| Crystal | Symmetry | Case | Theory | Remark | Result |
|---|---|---|---|---|---|
| amorphous As20Te14S66 | - | - | ML-DFT (r2SCAN) | a learned potential made the glass | εs 10.1 |
| Cu2GaU3Sc2Sb4 | P6_3/mmc | - | ML-DFT (r2SCAN) | - | incompressibility 78 GPa |
| Zn4Ga6O13 (zinc gallium oxide) | I-43m | (1 1 0) surface | ML-DFT (PBEsol) | - | ionization potential (IP) 6.62 eV |
| LaY7O12 | C2/c | O migration by the vacancy mechanism, charge: -2, path: the easiest | ML-HSE06 on a learned potential's paths | - | Em 0.89 eV |